Rough figures, taken from calculations and perturbed at random.

We consider Zn interstitial migration in fluorite-type CaF2 (q = +2), for which the approximate DFT-r2SCAN ΔEm for 3D migration is about 1.94 eV.
We report the approximate DFT-r2SCAN barrier to migration in the [3 -1 0] direction for diffusion of the Ge_Si-Va_Si complex in C54 TiSi2 as about 1.50 eV.
For Fe interstitial migration in monoclinic HfO2 (q = +3, unpaired electrons: 3) (remark: If the spin changes on the way, to 5 unpaired electrons, the barrier in r2SCAN could be as low as 3.09 eV; If the spin changes on the way, to 5 unpaired electrons, the barrier in HSE06 could be as low as 2.86 eV), approximate DFT-HSE06 gives the ΔEm for 3D migration as 4.03 eV.
Here the ΔEm for 3D migration for Cl migration by the vacancy mechanism in MgO (Fm-3m, rock-salt, on O's site, paired with a vacancy of O, charge +3) is given by approximate DFT-HSE06 as 1.56 eV.
The approximate DFT-HSE06 result for the barrier to migration along the (0 0 1) plane of Sn interstitial migration in AlN (q = 0) (remark: r2SCAN's barrier changed by +0.33 eV from the smaller supercell to the larger, so it may not be converged in the cell's size) is 1.27 eV.
For vanadium migration by the vacancy mechanism in Ta (Im-3m, bcc, on Ta's site, paired with a vacancy of Ta), the ΔEm for 3D migration at the approximate DFT-r2SCAN level of theory is about 0.7 eV.
Within approximate DFT-r2SCAN, the barrier to migration along the (0 0 1) plane for Ni interstitial migration in rhombohedral YOF (q = 0) comes to 0.3 eV.
Based on approximate DFT-HSE06, the barrier to migration along the (0 0 1) plane for Zr interstitial migration in 4H-SiC (q = 0, unpaired electrons: 2) (remark: If the spin changes on the way, to 0 unpaired electrons, the barrier in r2SCAN could be as low as 1.45 eV; If the spin changes on the way, to 0 unpaired electrons, the barrier in HSE06 could be as low as 1.50 eV) is estimated at about 1.86 eV.
The approximate DFT-r2SCAN prediction for the barrier to migration in the [0 1 0] direction of diffusion of the C_O-Va_O complex in zircon-type HfSiO4 (q = -2) (remark: At the highest saddle the closed shell isn't the lowest electronic state) is 3.61 eV.
Next is Si interstitial migration in GaN (q = +2) (remark: In r2SCAN a form with the displaced host atom further from the guest, or the host further rearranged, lies up to 0.3 eV below the lowest compact form), where approximate DFT-r2SCAN puts the barrier to migration along the (0 0 1) plane at 1.54 eV.
What does approximate DFT-r2SCAN give for the ΔEm for 3D migration of Au interstitial migration in anatase TiO2 (q = +3)? 1.28 eV.
Q: What is the approximate DFT-HSE06 ΔEm for 3D migration for Ga interstitial migration in Ge (q = +1)? A: 0.39 eV.
In approximate DFT-r2SCAN, the ΔEm for 3D migration associated with diffusion of the Ti_Zn-Va_Zn complex in ZnSe (q = 0) is about 1.1 eV.
The table lists the approximate DFT-r2SCAN ΔEm for 3D migration for diffusion of the Se_P-Va_P complex in GaP (q = -2) as 3.31 eV.
With approximate DFT-HSE06, the ΔEm for 3D migration for Ge interstitial migration in InP (q = +2) is about 1.3 eV.
